A fitted model's guesses for possibly hypothetical materials (not calculations)

ML-r²SCAN+rVV10 run on Ba12Ag4N5 (C2/m), (100) surface finished: surface energy = 0.39 J/m^2
ML-DFT-r2SCAN run on triclinic GaAl2V3S12(01-1) surface (P-1) finished: surface energy = 0.12 J/m^2
ML-DFT-r2SCAN run on CaSc2ZnAu4 (P4/mmm), (001) surface finished: surface energy = 1.06 J/m^2
ML-DFT-r2SCAN run on V2Bi3PO12 (P1), (010) surface finished: surface energy = 0.50 J/m^2
ML-r²SCAN+rVV10 run on monoclinic SrTi(PO4)2(100) surface (C2/c) finished: surface energy = 0.95 J/m^2
ML-DFT-r2SCAN run on GeSiAs2 (R3m), (11-20) surface finished: surface energy = 1.01 J/m^2
ML-r²SCAN+rVV10 run on trigonal HgZn2In4Se9(0001) surface (P3m1) finished: surface energy = 0.23 J/m^2
ML-DFT-r2SCAN run on tetragonal TiNbMnCo(001) surface (P4mm) finished: surface energy = 2.63 J/m^2
ML-DFT-PBEsol run on HfTiBSe (Immm), (107) surface finished: surface energy = 1.55 J/m^2
ML-DFT-PBEsol run on Zr7OsN8 (Fm-3m), (311) surface finished: surface energy = 2.09 J/m^2
ML-r²SCAN+rVV10 run on rhombohedral ordered Mg1.5Zn0.5F3(01-15) surface (R3) finished: surface energy = 0.68 J/m^2
ML-DFT-r2SCAN run on tetragonal Cl3Pd(112) surface (I-4m2) finished: surface energy = 0.12 J/m^2